{"compound": "amorphous Al51Si20Y16Sr13 oxide", "method": "an ML model of a learned potential", "density [g/cm³]": 3.39}
{"compound": "Ag(111)/MoSi2N4 monolayer", "method": "ML-r2SCAN+rVV10 with HSE06 band edges", "remark": "this method failed a lab check", "electron barrier [eV]": 0.12}
{"compound": "K2CO3", "space_group": "P63/mmc", "system": "C migration by the vacancy mechanism, charge: 2, path: the easiest", "method": "ML-HSE06 on a learned potential's paths", "migration barrier [eV]": 1.05}
{"compound": "SiGe(110)/Y5Si3 interface", "method": "ML-r2SCAN with HSE06 band edges", "remark": "this method failed a lab check", "electron barrier [eV]": 0.54}